BaGeOCl$_4$ (space group Pbcm) was studied in ML-r²SCAN, where its static ε$_r$ equals 7.0.

Within ML-r²SCAN and r²SCAN+rVV10, actinium chloride (space group R3m) is found to have a static ε$_r$ of 7.9.

Ca$_3$MgSn$_2$ (space group Ibam) was studied in ML-r²SCAN and r²SCAN+rVV10, where its static ε$_r$ equals 22.1.

Within ML-r²SCAN and r²SCAN+rVV10, Fr$_2$KInCl$_6$ (space group Fm-3m) is found to have a static ε$_r$ of 6.7.

Within ML-r²SCAN and r²SCAN+rVV10, ordered As$_2$Te$_{1.5}$Se$_{1.5}$ (space group R3m) is found to have a static ε$_r$ of 161.

Within ML-r²SCAN+U and HSE06, Ba2Sn6O13 (space group C2/m) is found to have a static ε$_r$ of 13.4.

Within ML-r²SCAN, TlBSe3 (space group Cc) is found to have a static ε$_r$ of 21.3.

Ca$_3$InO$_4$ (space group P-1) was studied in ML-r²SCAN, where its static ε$_r$ equals 17.1.